Estimates, from a fitted model

# ML-estimated mean atomic volume [Å^3]
CaZnSi = 21.3
Pb1.9Ba0.1SeO4F2 = 15.59
Rh2Te9Br6 = 30.0
ZnH6C2SOF2 = 10.43
B3LiO9Zn4 = 10.89
AsInO8SiY4 = 14.47
BiGaH5InO9P2 = 11.74
Br4NaRu2 (P21/c, monoclinic) = 25.4